## B solute in Al at 400 K
ML-r2SCAN results
Gibbs free energy of grain boundary segregation: -0.88 eV

## I solute in Ag at 400 K
ML-r2SCAN results
Gibbs free energy of grain boundary segregation: -0.70 eV

## In(TiO3)Cl [P-1, no. 2]
ML-r2SCAN and r2SCAN+rVV10 results
static k value: 16.0

## Na2Sr5At6S2 [I4/mmm, no. 139]
ML-r2SCAN+U results
E_f: -1.77 eV/atom

## In8SbAs7 [F-43m, no. 216], neutral missing In atom (v_In), In-rich conditions
ML-r2SCAN+rVV10 results
formation energy: 3.19 eV

## amorphous NbSiHfOx (Nb:Si:Hf = 73:20:7)
ML-r2SCAN with HSE06's shift results
remark: a learned potential made the glass; this method failed a lab check
estimated optical band gap (Tauc): 4.30 eV

## FeTe2 [Pnnm, no. 58], F substituting for Te (F_Te)
ML-r2SCAN with HSE06 band edges results
remark: further charges may be stable
E(+1/0) - E_VBM: 0.14 eV

## Mn2CoSi3 [Pnma, no. 62], (121) face
ML-r2SCAN results
surface energy σ: 1.83 J m⁻²

## GaAs/Zn0.4375Cd0.5625S0.5Te0.5 heterojunction, (110) orientation, at the in-plane lattice constant of InP
ML-HSE06 + SOC results
remark: this method failed a lab check
valence band offset of GaAs with respect to Zn0.4375Cd0.5625S0.5Te0.5: 0.55 eV

## Mo [Im-3m, no. 229], dilute Ir impurity
ML-r2SCAN results
ΔH_sol (elemental solute reference): 0.34 eV

## Au(001)/Si-terminated La2SiO5(010) (X1 oxyorthosilicate structure) interface
ML-r2SCAN+rVV10 with HSE06 band edges results
Ec − EF at the interface: 3.03 eV

## amorphous Zr56Si44 oxide
ML-r2SCAN with HSE06's shift results
remark: a learned potential made the glass; this method failed a lab check
estimated optical band gap (Tauc): 5.47 eV